Machine-learning estimates, not calculations

1. α-quartz SiO2, complex of boron replacing a silicon atom and beryllium on the silicon site: ML-estimated HSE06 defect-pair binding energy for B_Si(-1) + Be_Si(-1) → B_Si–Be_Si(-2) -0.09 eV
2. β-Ga2O3 (space group C2/m), Sr_Ga substitutional defect paired with Nb at a site normally held by Ga at nearest-neighbour distance: ML-HSE06 binding energy (positive if they attract) (Fermi level at the conduction band's bottom) 0.12 eV
3. hafnon, HfSiO4, Se_O-Cu_i complex: estimated HSE06 binding energy (positive if they attract) (between neutral defects) 0.92 eV
4. monoclinic HfO2, vacancy on the Hf sublattice paired with In on the Hf sublattice at nearest-neighbour distance: ML-predicted HSE06 pair binding energy for a Fermi level at the host's own trapped hole's level 0.46 eV
5. 4H-SiC, Al_Si-Ni_i complex: ML-predicted HSE06 stabilization energy of the pair in Al_Si(-1) + Ni_i(0) → Al_Si–Ni_i(-1) 0.26 eV
6. bulk 2H-MoS2, C in place of one Mo atom next to a Fe atom occupying a Mo site: surrogate HSE06 complex binding energy with E_F at mid-gap 0.03 eV
7. zinc-blende SiGe, interstitial K atom next to substitutional As on the Si site, an ordered alloy: ML-predicted HSE06 association energy for As_Si(+1) + K_i(+1) + 2 e⁻ → As_Si–K_i(0) 0.13 eV
8. Si-I, Mg-on-Si substitution as a nearest neighbour of an interstitial Na atom: surrogate HSE06 neutral binding energy 1.54 eV
9. bulk 2H-WS2, Ni on W's site next to O on S's site: estimated HSE06 binding energy of the pair in charge state -3 0.24 eV
10. cubic Sc2O3 (space group Ia-3), Mo on Sc's site next to interstitial N: ML-HSE06 energy gain upon Mo_Sc(+1) + N_i(0) → Mo_Sc–N_i(+1) 1.27 eV
11. wurtzite GaN (space group P63mc), F on N's site next to interstitial Ga: ML-HSE06 binding energy (positive if they attract) (Fermi level at the valence band's top) -2.47 eV
12. α-Al2O3 (space group R-3c), Nb-on-Al substitution adjacent to one O atom in an interstitial position: ML-predicted HSE06 binding energy for all-neutral constituents 3.54 eV
13. diamond (C), Ge_C-La_C pair: ML-HSE06 neutral-state association energy 0.08 eV
14. alpha-quartz GeO2 (space group P3121), Mg at a site normally held by Ge immediately neighbouring Y substituting for Ge: ML-estimated HSE06 energy gain upon Mg_Ge(-2) + Y_Ge(-1) → Mg_Ge–Y_Ge(-3) -1.33 eV
15. zinc-blende ZnSe, carbon in place of one selenium atom beside a carbon atom occupying a selenium site: ML-HSE06 stabilization energy of the pair in C_Se(-1) + C_Se(-1) → C_Se–C_Se(-2) 0.34 eV
16. zinc-blende AlAs (space group F-43m), Ca_Al substitution next to a tin atom occupying an aluminum site: ML-HSE06 neutral binding energy 2.18 eV